# Properties predicted by machine learning for known or invented materials

Calculations on As2Cs2KLu (Ibam) with ML-r2SCAN + spin-orbit coupling yield a VB spin-splitting coefficient α of 0.0000 eV Å. Calculations on Hf2Ir3Pt3 (Pmmm) with ML-r2SCAN yield an unsigned degree of spin polarisation at EF of 4.5 %. Calculations on Mo2NbSe4Te2 (P3m1) with ML-r2SCAN+rVV10 yield a saturation magnetisation μ_0M_s of 0.049 T. With ML-r2SCAN, we obtain for Al3MnZr4 (Pmm2) a transport spin polarisation of 15 %.